# Estimates from a network trained on simulations for materials that may not exist (not calculations)

[ML-r²SCAN+rVV10] Al23.6La17.8O51.6N7 glass (remark: a learned potential made the glass): formation energy = -3.2 eV/atom
[ML-DFT (r2SCAN)] glassy nickel-niobium-lanthanum (51 at.% Ni, 28 at.% Nb and 21 at.% La) (remark: a learned potential made the glass): formation energy = -0.1 eV/atom
[ML-r²SCAN+rVV10] amorphous Ge36As27Se20Si17 (remark: a learned potential made the glass): formation energy = 0.0 eV/atom
[ML-r²SCAN+rVV10] germanium-arsenic-selenium-sulfur glass (21 at.% Ge, 19 at.% As, 48 at.% Se and 12 at.% S) (remark: a learned potential made the glass): formation energy = -0.1 eV/atom